Neural-network predictions for real and hypothetical materials (not calculations)

When CoHfWO6 in P42nm, #102 is calculated with ML-r²SCAN+U shifted to the HSE06 gap, the 589 nm birefringence is 0.08.

We ran ML-r²SCAN+rVV10 shifted to the HSE06 gap on RbOH in P21 and found that its 589 nm birefringence is 0.014.

When GaTiMo(PO$_4$)$_3$ in R3c is calculated with ML-r²SCAN+U shifted to the HSE06 gap, the 589 nm birefringence is 0.14.

We ran ML-r²SCAN shifted to the HSE06 gap on Rb$_2$BaCaF$_6$ in P2$_1$/c and found that its 589 nm birefringence is 0.0022.

We ran ML-r²SCAN+rVV10 shifted to the HSE06 gap on LiTl$_2$SbTe$_4$ in I$\bar{4}$ and found that its 589 nm birefringence is 0.5.

We ran ML-r²SCAN shifted to the HSE06 gap with spin–orbit coupling on KTlCoBr$_4$ in P2$_1$/m and found that its 589 nm birefringence is 0.05.

When Ge$_{14}$H$_{10}$BrF$_3$ in Cc is calculated with ML-r²SCAN+rVV10 shifted to the HSE06 gap, the 589 nm birefringence is 0.4.

When Nd3NiScS7 in P63 is calculated with ML-r²SCAN shifted to the HSE06 gap, the 589 nm birefringence is 0.06.

We ran ML-r²SCAN+rVV10 shifted to the HSE06 gap on C$_3$H$_7$PO$_7$Zn in P2$_1$2$_1$2$_1$ and found that its 589 nm birefringence is 0.04.

We ran ML-r²SCAN shifted to the HSE06 gap on Na$_4$Ag$_2$SbN in Amm2 and found that its 589 nm birefringence is 1.6.

We ran ML-r²SCAN+U shifted to the HSE06 gap on CrSnO(BO3) in Pnma and found that its 589 nm birefringence is 0.14.

We ran ML-r²SCAN+rVV10 shifted to the HSE06 gap on Si6IBrO12 in #14 and found that its 589 nm birefringence is 0.10.

We ran ML-r²SCAN shifted to the HSE06 gap on AuSc$_2$IrO$_8$ in F222 and found that its 589 nm birefringence is 1.0.

When ZnIn2Ge6Se10S2 in C2 is calculated with ML-r²SCAN+rVV10 shifted to the HSE06 gap, the 589 nm birefringence is 0.3.

When NaLi$_2$AsS$_4$ in P4bm is calculated with ML-r²SCAN+rVV10 shifted to the HSE06 gap, the 589 nm birefringence is 0.06.

When TcGeWO6 in Cm is calculated with ML-r²SCAN+U shifted to the HSE06 gap, the 589 nm birefringence is 0.6.

When Mn$_{12}$Sn$_3$GeW$_4$O$_{32}$ in P$\bar{4}$ is calculated with ML-r²SCAN+U shifted to the HSE06 gap, the 589 nm birefringence is 0.04.

We ran ML-r²SCAN+U shifted to the HSE06 gap on Mn$_2$GaCrO$_6$ in P1 and found that its 589 nm birefringence is 0.3.

We ran ML-r²SCAN+rVV10 shifted to the HSE06 gap on B14H16N2S in P-1 and found that its 589 nm birefringence is 0.17.

When ScNbNi$_2$Sn$_2$ in R3m is calculated with ML-r²SCAN shifted to the HSE06 gap, the 589 nm birefringence is 0.23.

When CdSn$_2$F$_6$ in C2/c is calculated with ML-r²SCAN+U shifted to the HSE06 gap, the 589 nm birefringence is 0.05.

When RbAs$_5$ in Pmc2$_1$ is calculated with ML-r²SCAN+rVV10 shifted to the HSE06 gap, the 589 nm birefringence is 0.9.

When Ca$_8$Cu$_2$Ru$_2$O$_{13}$ in C2/m is calculated with ML-r²SCAN+U shifted to the HSE06 gap, the 589 nm birefringence is 0.5.

When Cu2Ag4IBr4Cl in C2 is calculated with ML-r²SCAN+rVV10 shifted to the HSE06 gap, the 589 nm birefringence is 0.09.